Values estimated by a neural network for possibly hypothetical materials (not simulated directly)

With ML-r2SCAN, we obtain for CaAu2O4 (space group I41/a) an electronic permittivity of 6.11. Calculations on LiGa2B (space group Fm-3m) with ML-r2SCAN yield a plasma energy in r2SCAN of 6.39 eV.